Machine-learning estimates, not calculations

I-4 Ni3P(110) on Fm-3m ThGe(100)
functional: ML-estimated r2SCAN+rVV10
work per unit area to separate the interface into two free surfaces: 2.6 J/m^2

cubic CsPbCl3(100) deposited on tetragonal ZnGa2Se4(100)
functional: ML-estimated r2SCAN+rVV10
work per unit area to separate the interface into two free surfaces: 0.4 J/m^2